Surrogate-model predictions

We ran estimated HSE06 on the (Se$_{\mathrm{O}}$ + Ag$_{\mathrm{Hf}}$) complex in monoclinic hafnium(IV) oxide (remark: shallow levels aren't counted) and found that its transition level above valence band (+1/-1) is 2.09 eV.